README: all listed values are machine-learned estimates of what the stated method would give and should not be cited as calculations or measurements. Some random noise has been added.

Method: ML-HSE; property: binding energy of the complex (energy cost of separating the pair) for neutral defects; structure: a copper–lanthanum defect pair (Cu_Al–La_Al) in θ-aluminum oxide; value: 0.6 eV.
Entry for an aluminum–chlorine defect pair (Al$_\text{i}$–Cl$_\text{i}$) in rhombohedral perovskite LaAlO$_{3}$: ML-HSE binding energy of the complex (neutral defects, energy released on pairing) = about 4.6 eV.
We report the ML-r²SCAN solute segregation energy (energy with the dopant at its preferred interface site less that with it in the semiconductor) for an interface between Sr5Ge3 and silicon(110) containing one aluminum atom in an interstitial position (remark: an idealized interface) as -2.6 eV.
Property: relaxed interfacial work of separation; system: an overlayer of gold(111) on Ti-ended lead titanate (100) (tetragonal perovskite structure) with magnesium at 1/3 monolayer coverage at the buried interface (remark: not checked against measurements); ML-r²SCAN value: 1.5 J/m².
As for the interface between copper(111) and ruthenium dioxide (100) (rutile structure) containing boron at 6.3 atoms per nm² (remark: this method has passed no lab check, and failed one on pairs that react), the relaxed separation work with ML-r2SCAN+rVV10 comes out at 1.5 J/m².
Entry for interstitial vanadium next to interstitial Zn in 2H-WSe2 (P63/mmc): ML-HSE binding energy Eb for neutral pair from neutral constituents (energy cost of separating the pair) = 1.2 eV.
With ML-r2SCAN+rVV10, the relaxed work of separation (cost per unit area of detaching the film, with the impurity on the more favourable face) for the thallium(0001)/ditungsten carbide (111) (ζ-Fe2N structure) junction incorporating an amount of fluorine equivalent to 0.86 ML (remark: this method has passed no lab check, and failed one on pairs that react) is about 0.95 J/m².
